compound & space group & functional & elastic shear modulus [GPa] \\
\hline
Ag2Sc2ZrS6 & P-31m & ML-r2SCAN & 20.5 \\
Ti3GeC2 & P63/mmc & ML-r2SCAN & 139 \\
TiWGe & P4/nmm & ML-r2SCAN & 81 \\
Ba$_6$Pt$_2$N & P2$_1$/c, no. 14 & ML-r2SCAN & 9.0 \\
Rh4CuGa3 & R-3m & ML-r2SCAN & 87 \\
Sr$_4$GaSi$_{18}$N$_{17}$O$_9$ & P$\bar{1}$, no. 2 & ML-r2SCAN & 72 \\
ZrGaP & C2/m, no. 12 & ML-r2SCAN & 66 \\
SrCa12Hf14Al21As7 & R-3m & ML-r2SCAN & 51 \\